Rough figures, taken from calculations and perturbed at random

## 4H-SiC (space group P63mc), P on C's site next to vanadium (V, which isn't a vacancy) on Si's site
approximate HSE results
double donor level (2+/1+) below Ec: 2.4 eV

## hexagonal La2O3, Al on La's site next to Sr on La's site
approximate HSE06 results
equilibrium binding energy at the conduction band's bottom: -0.15 eV

## wurtzite AlN, substitutional Li on the Al sublattice beside Ge substituting for Al
approximate HSE06 results
ε(0/-1) above the valence band maximum: 1.4 eV

## β-Ga2O3, one Si atom in place of a host Ga atom next to the V_Ga defect
approximate HSE06 results
remark: Si_Ga–v_Ga can rearrange into a lower defect; v_Ga can rearrange into a lower defect
reaction energy gain for Si_Ga(+1) + v_Ga(-3) → Si_Ga–v_Ga(-2): 1.72 eV

## CuAu-type InGaAs2, complex of Sn substituting for In and a V_In vacancy, an ordered alloy
approximate HSE06 results
remark: Sn_In–v_In can rearrange into a lower defect; at or just beyond a band edge in HSE06
(+1/0) level measured from the valence band maximum: -0.27 eV

## monoclinic HfO2, extra F atom between lattice sites directly beside the Zr-on-Hf substitution
approximate HSE06 results
remark: Zr_Hf–F_i can rearrange into a lower defect; F_i can rearrange into a lower defect
binding energy for Zr_Hf(0) + F_i(-1) → Zr_Hf–F_i(-1): 0.08 eV

## molybdenite (MoS2) (space group P63/mmc), nearest-neighbour configuration of F substituting for S and P on the S sublattice
approximate HSE06 results
remark: F_S–P_S(-2) has its parts in two layers; at or just beyond a band edge in HSE06
location of ε(-1/-2) above the valence band edge: 1.84 eV

## bixbyite In2O3, interstitial H next to interstitial H
approximate HSE06 results
binding energy (positive if they attract) (H_i(+1) + H_i(+1) → H_i–H_i(+2)): -0.35 eV

## β-Si3N4, B on Si's site next to interstitial H
approximate HSE06 results
fixed-charge binding energy (q = -2): -0.55 eV

## α-Al2O3, substitutional Si on the Al site as a nearest neighbour of interstitial O
approximate HSE06 results
binding energy for Si_Al(+1) + O_i(0) → Si_Al–O_i(+1): 0.14 eV

## fluorite CaF2, Ca monovacancy as a nearest neighbour of the V_Ca defect
approximate HSE06 results
remark: the host may rearrange around v_Ca–v_Ca(0); the host may rearrange around v_Ca(0)
binding energy for v_Ca(0) + v_Ca(0) → v_Ca–v_Ca(0): 1.13 eV

## germanium, extra, interstitial Li atom beside B substituting for Ge
approximate HSE06 results
binding energy associated with B_Ge(-1) + Li_i(+1) → B_Ge–Li_i(0): 0.41 eV

## wurtzite GaN, Cl atom at an interstitial site with charge -1
approximate HSE06 results
migration barrier (within the (0 0 1) plane): 0.61 eV

## HfZrO4 (space group Pc), H_i defect paired with a vacancy on the Zr sublattice at nearest-neighbour distance, an ordered alloy
approximate HSE06 results
remark: v_Zr–H_i(-5) may not be converged
ε(-3/-5) above the valence band maximum: 4.85 eV

## diamond cubic Si, Al on Si's site next to interstitial Ni
approximate HSE06 results
transition level below conduction band (0/-1): 0.42 eV

## alpha-quartz SiO2, N at an O site beside N at an O site
approximate HSE06 results
remark: the host may rearrange around N_O–N_O(0); N_O–N_O(0) may not be converged
binding energy of the complex formed via N_O(0) + N_O(0) → N_O–N_O(0): 1.21 eV